Estimates for ideal, clean interfaces

{"formula": "Cmcm CaAg(001) on Fm-3m ThO2(111)", "xc": "ML-estimated r2SCAN+rVV10", "remark": "this method failed a lab check: work of separation", "interface separation energy [J/m2]": 0.9}
{"formula": "cubic HoTe (100) on a cubic InP (110) substrate", "xc": "ML-estimated r2SCAN+rVV10", "remark": "this method failed a lab check: work of separation", "interface separation energy [J/m2]": 0.9}
{"formula": "orthorhombic Ni₂Si (100) on a tetragonal W₅Si₃ (110) substrate", "xc": "ML-estimated r2SCAN+rVV10", "interface separation energy [J/m2]": 4.7}
{"formula": "ReO₃ (110) covered by Fe (110)", "xc": "ML-estimated r2SCAN+rVV10", "remark": "this method has passed no lab check, and failed one on pairs that react", "work of interfacial separation per unit area [J/m2]": 1.5}
{"formula": "trigonal Ti₃O (101̄0) on an orthorhombic Nb₂C (100) substrate", "xc": "ML-estimated r2SCAN+rVV10", "interface separation energy [J/m2]": 4.2}
{"formula": "orthorhombic AuSn₄ (001) on a cubic InP (110) substrate", "xc": "ML-estimated r2SCAN+rVV10", "remark": "this method failed a lab check: work of separation", "interface separation energy [J/m2]": 0.9}
{"formula": "orthorhombic ZrPtGe (101) on a cubic Au (111) substrate", "xc": "ML-estimated r2SCAN+rVV10", "interface separation energy [J/m2]": 2.5}
{"formula": "orthorhombic BaPd (111) on an orthorhombic ScGe (010) substrate", "xc": "ML-estimated r2SCAN+rVV10", "interface separation energy [J/m2]": 1.3}